* Ta2BaK2O7 [P2/c]: ML-DFT-r2SCAN shear modulus 46.7 GPa
* Zn3Mg5Se16 [R-3]: ML-r2SCAN and r2SCAN+rVV10 electronic permittivity 7.47